A fitted model's guesses for possibly hypothetical materials (not first-principles results).

With ML-r²SCAN, we obtain for Ge1 In2 Mg2 O7 (P-42_1m, No. 113) (absolute temperature 300 K) a % of heat-carrying phonon scattering from 4ph processes of 8.
Calculations on Cr1 Mo1 O6 V2 (R3, No. 146) (absolute temperature 300 K) with ML-r2SCAN+U yield a % of heat-carrying phonon scattering from 4ph processes of 2.2.
With ML-r2SCAN+rVV10, we obtain for As1 Ca1 Li1 (Pnma, No. 62) (absolute temperature 300 K) a % of heat-carrying phonon scattering from 4ph processes of 9.
Calculations on Sr3GaSb3 (Cmce) (at 300 K) with ML-r2SCAN+rVV10 yield a % of heat-carrying phonon scattering from 4ph processes of 6.
With ML-r²SCAN, we obtain for SrPdV2O7 (Imma) (at 300 K) a % of heat-carrying phonon scattering from 4ph processes of 12.
With ML-r2SCAN+rVV10, we obtain for AgCuCdSiS4 (I-4) (at 300 K) a % of heat-carrying phonon scattering from 4ph processes of 25.
With ML-r²SCAN, we obtain for F5 Mg1 Tl1 (P-1, No. 2) (absolute temperature 300 K) a % of heat-carrying phonon scattering from 4ph processes of 18.
With ML-r2SCAN+rVV10, we obtain for TlFeS2 (R-3m) (at 300 K) a % of heat-carrying phonon scattering from 4ph processes of 25.
Calculations on Li1 P1 Rb2 S4 (P-1, No. 2) (absolute temperature 300 K) with ML-r2SCAN+rVV10 yield a % of heat-carrying phonon scattering from 4ph processes of 19.
With ML-r²SCAN, we obtain for Ca3(AsO4)2 (calcium arsenate) (C2/m, No. 12) (absolute temperature 300 K) a % of heat-carrying phonon scattering from 4ph processes of 20.
With ML-r²SCAN, we obtain for F9 In1 Rh1 Sc1 (Pbam, No. 55) (absolute temperature 300 K) a % of heat-carrying phonon scattering from 4ph processes of 18.
With ML-r²SCAN, we obtain for Na1 O6 P1 S1 (R-3, No. 148) (absolute temperature 300 K) a % of heat-carrying phonon scattering from 4ph processes of 24.